# Properties predicted by machine learning for real and hypothetical materials

amorphous Si83Mg10Y7 oxynitride with 39% N / ML-DFT-r2SCAN (remark: a learned potential made the glass) / formation energy E_f: -2.2 eV/atom
amorphous Sb27Ga5Si5Se63 / ML-r2SCAN+D3 (remark: a learned potential made the glass) / formation energy E_f: -0.3 eV/atom
amorphous Ta8As13Se52Te27 / ML-r2SCAN+D3 (remark: a learned potential made the glass) / formation energy E_f: -0.1 eV/atom
amorphous Ge20Sb14Te59Se7 / ML-r2SCAN+D3 (remark: a learned potential made the glass) / formation energy E_f: 0.0 eV/atom